Estimated by a model fitted to DFT

Crystal, Symmetry, Case, Theory, Result
wurtzite AlN, P63mc, "extra, interstitial Be atom next to a N atom at an interstitial site", ML-HSE06, binding energy for E_F pinned at mid-gap 2.85 eV
monoclinic Ga2O3, -, Al_Ga-W_Ga pair, ML-estimated HSE06, "energy lowering upon pairing, Al_Ga(0) + W_Ga(0) → Al_Ga–W_Ga(0) -0.04 eV"
diamond cubic Si, Fd-3m, Co atom at an interstitial site beside a Cl interstitial, ML-HSE06, binding energy of the pair in charge state +2 0.01 eV
zinc-blende CdTe, F-43m, nearest-neighbor pair of scandium in place of one cadmium atom and substitutional magnesium on the cadmium sublattice, ML-HSE06, neutral binding energy 0.04 eV
HfZrO4, Pc, "Cu on Zr's site next to a vacancy of Hf, an ordered alloy", ML-HSE06, binding energy (attraction positive) for Cu_Zr(0) + v_Hf(0) → Cu_Zr–v_Hf(0) 1.25 eV
germanium, -, nearest-neighbour configuration of S at a site normally held by Ge and one N atom in an interstitial position, ML-predicted HSE06, binding energy (positive if they attract) (Fermi level at mid-gap) 1.51 eV
4H-SiC, -, first-neighbour pair formed by an interstitial O atom and the Mn interstitial, ML-HSE06, pair binding energy at total charge -1 1.98 eV
polar orthorhombic HfO2, -, nearest-neighbor pair of a Sr_Hf substitution and arsenic on the oxygen site, ML-predicted HSE06, pair binding energy at total charge -3 -0.28 eV
rutile SnO2, -, Ge-on-Sn substitution immediately neighbouring one N atom in an interstitial position, ML-estimated HSE06, binding energy (positive if they attract) (Ge_Sn(0) + N_i(+2) → Ge_Sn–N_i(+2)) 0.55 eV
cuprite Cu2O, -, Ga on the Cu site beside Cl substituting for O, ML-predicted HSE06, binding energy for all-neutral constituents 0.12 eV
wurtzite GaN, P63mc, vacancy of Ga next to interstitial O, estimated HSE06, binding energy in the neutral charge state 2.42 eV
monoclinic ZrO2, -, nearest-neighbour configuration of Al substituting for Zr and the Se_O substitutional defect, ML-predicted HSE06, pair binding energy (Al_Zr(-1) + Se_O(+2) → Al_Zr–Se_O(+1)) 1.97 eV
wurtzite ZnO, P63mc, Si on Zn's site next to interstitial Li, surrogate HSE06, binding energy (positive if they attract) (Si_Zn(+2) + Li_i(+1) → Si_Zn–Li_i(+3)) -1.03 eV
ZB GaAs, -, first-neighbour pair formed by an extra Fe atom between lattice sites and As occupying one Ga site, ML-predicted HSE06, binding energy (positive if they attract) (Fermi level at mid-gap) 0.29 eV
β-Si3N4, -, first-neighbour pair formed by Li substituting for Si and a single N vacancy, estimated HSE06, binding energy associated with Li_Si(-1) + v_N(+1) → Li_Si–v_N(0) 3.41 eV
cubic Sc2O3, -, nearest-neighbor pair of a vacancy on the scandium site and a sulfur atom occupying an oxygen site, ML-estimated HSE06, "complex binding energy, S_O(+2) + v_Sc(0) → S_O–v_Sc(+2) 5.3 eV"
CaF2, Fm-3m, Si atom occupying a Ca site paired with a Li interstitial, estimated HSE06, binding energy (positive if they attract) (between neutral defects) 1.9 eV
α-Al2O3, R-3c, Sn_Al-N_i complex, ML-HSE06, binding energy (positive if they attract) (Sn_Al(+1) + N_i(+1) → Sn_Al–N_i(+2)) -0.28 eV
rhombohedral LaAlO3, -, Mg_La-Ti_Al pair, surrogate HSE06, binding energy (attraction positive) for Mg_La(-1) + Ti_Al(+1) → Mg_La–Ti_Al(0) 0.35 eV
ceria (CeO2), Fm-3m, interstitial Cr next to interstitial F, surrogate HSE06, neutral-state association energy 2.59 eV
bixbyite In2O3, -, complex of Si on the O sublattice and an extra F atom between lattice sites at nearest-neighbour separation, ML-estimated HSE06, binding energy of the neutral pair 2.28 eV
zinc-blende AlAs, -, Hf_Al-H_i complex, ML-predicted HSE06, binding energy for Hf_Al(+1) + H_i(+1) → Hf_Al–H_i(+2) -0.21 eV
low quartz (SiO2), -, interstitial F next to interstitial K, surrogate HSE06, "energy lowering upon pairing, F_i(0) + K_i(+1) → F_i–K_i(+1) 0.4 eV"
cubic Y2O3, Ia-3, complex of a Cl_O substitution and a W atom occupying an Y site, ML-predicted HSE06, binding energy of the 0 complex 1.32 eV
anatase TiO2, -, single Si atom replacing O and the Na_i defect side by side, surrogate HSE06, reaction energy gain for Si_O(+6) + Na_i(+1) → Si_O–Na_i(+7) -0.35 eV